Approximate values from a learned model for real and hypothetical materials (not first-principles results):

ML-DFT-r2SCAN run on triclinic In5PWN6 in P-1 finished: formation energy from the elements = -0.2 eV atom⁻¹